Wherever a method is named below, the value is a machine-learned estimate of what it would give, not a calculation or measurement. Some random noise has been added.

Result for a single Te atom replacing Ge at the boundary between Ge(111) and a film of ZrSi₂ (remark: an idealized interface), ML-estimated r2SCAN meta-GGA level, segregation energy (best interface site versus semiconductor bulk, negative values favour pile-up): -2.4 eV.
Based on ML-estimated r2SCAN meta-GGA, the segregation energy (negative when the best interface site is more stable than a site inside the semiconductor) for one As atom in place of a host Si atom at the interface of Tl on SiGe(110) (remark: an idealized interface) is estimated at about -1.26 eV.
The ML-estimated r2SCAN meta-GGA number for the best-site segregation energy (interface minus semiconductor interior) of one Al atom in an interstitial position at the interface of Ga on Si(110) (remark: an idealized interface) is about -2.7 eV.
Q: What is the ML-estimated r2SCAN meta-GGA segregation energy (minimum dopant energy over interface sites minus its energy within the semiconductor) for the Y₂Au/Si(001) heterointerface hosting the Se_Si substitutional defect (remark: an idealized interface)? A: about -4.02 eV.
The entry for Zn on Si(001) with Be on the Si sublattice at the interface (remark: an idealized interface) records the ML-estimated r2SCAN meta-GGA solute segregation energy (energy with the dopant at its preferred interface site less that with it in the semiconductor) as -2.0 eV.
If you need the interfacial segregation energy (energy at the preferred interface site, taking the semiconductor interior as zero) for an interstitial Ag atom at the interface that Si(001) forms with TaS₂ (remark: an idealized interface), ML-estimated r2SCAN meta-GGA gives about -2.4 eV.
Note on ZrSi₂ on Ge(111) with the Cr interstitial at the interface (remark: an idealized interface): segregation energy (dopant energy at the best interface site minus that inside the semiconductor) with ML-estimated r2SCAN meta-GGA is -2.9 eV.
The ML-estimated r2SCAN meta-GGA data give the segregation energy (dopant energy at the best interface site minus that inside the semiconductor) for the Cu_i defect at an interface site in the Sb/SiGe(001) stack (remark: an idealized interface) as -1.5 eV.
The ML-estimated r2SCAN meta-GGA functional places the best-site segregation energy (interface minus semiconductor interior) for Fe at an interstitial site at the boundary between Si(110) and a film of V (remark: an idealized interface) at about -2.4 eV.
With the ML-estimated r2SCAN meta-GGA functional, the segregation energy (energy change on moving the dopant from inside the semiconductor to its most stable interface site) for a single Au interstitial at the SiGe(001) face beneath a layer of Pt₃Si (remark: an idealized interface) works out to -2.1 eV.
